Estimates, from a fitted model

ML-estimated elastic modulus [GPa]
C4 Hf1 N1 Sn4: 118
MnCoSi<sub>0.9</sub>Ge<sub>0.1</sub>: 208
P4/mmm CsLaTa2O7: 137
Ni<sub>0.9</sub>Pd<sub>0.1</sub>: 209
Fe1 N1 Zr2 (No. 194): 209
Ni0.8Au0.2: 182
O7 Ti1 V2: 95
Pt<sub>0.04</sub>V<sub>0.96</sub>Ir: 342
HoFe₈.₂₃Mo₃.₇₇ (No. 139): 224
ErSn₁.₅₂Ge₀.₄₈: 98
NbFe3O7: 177
Mg1 P3: 92
Gd<sub>0.44</sub>Y<sub>0.56</sub>Ni<sub>3</sub>: 152
Ta<sub>0.8</sub>Nb<sub>0.2</sub>C<sub>0.94</sub>: 501
Ta<sub>0.78</sub>Ti<sub>7.22</sub>O<sub>0.02</sub>: 106
Co1 Ni7 W3: 295
Al1 Se1 Ti2: 159
Na0.582K0.018CoO2: 91
Ti<sub>0.3</sub>W<sub>0.7</sub>C (No. 225): 511
H9 Mo1 N3 S4: 17.8
Co7 Sb6: 183
Cr<sub>0.7</sub>Ni<sub>0.3</sub> (No. 225): 263
Ta1 Ti1 V1: 106
AuInS2: 46.3